# Machine-learning estimates for possibly hypothetical materials

| Compound | Symmetry | Functional | E<sub>coh</sub> [eV/atom] |
|---|---|---|---|
| Ag<sub>4</sub>SeBr<sub>2</sub> | Cmmm, orthorhombic | ML-r2SCAN meta-GGA | 2.64 |
| C6Ag4CdN6O8Mn2 | C2/c | ML-r2SCAN+rVV10 | 4.97 |
| BiNb<sub>2</sub>O<sub>7</sub> | Cc, monoclinic | ML-r2SCAN meta-GGA | 5.87 |
| Ce<sub>9</sub>Mg<sub>3</sub>Sc<sub>6</sub>N<sub>20</sub> | Pm, monoclinic | ML-r2SCAN meta-GGA | 5.89 |
| ScTa<sub>5</sub>N<sub>5</sub> | P31m, trigonal | ML-r2SCAN meta-GGA | 7.54 |
| NaHf<sub>4</sub>N<sub>5</sub> | R-3m, rhombohedral | ML-r2SCAN meta-GGA | 6.84 |
| Ba7Zr14Ti2Ag7Sn | P-3m1 | ML-r2SCAN meta-GGA | 4.11 |
| BaLu<sub>2</sub>Se<sub>4</sub> | Pnma, orthorhombic | ML-r2SCAN+rVV10 | 5.45 |
| HfTa<sub>2</sub>Co<sub>9</sub> | R-3m, rhombohedral | ML-r2SCAN meta-GGA | 5.48 |
| Hf2CuFeAl2N3 | Immm | ML-r2SCAN meta-GGA | 5.86 |
| Y<sub>4</sub>Ni<sub>2</sub>In<sub>5</sub> | P2/m, monoclinic | ML-r2SCAN meta-GGA | 3.97 |
| Pt2GaGe2 | P63/mmc | ML-r2SCAN meta-GGA | 4.85 |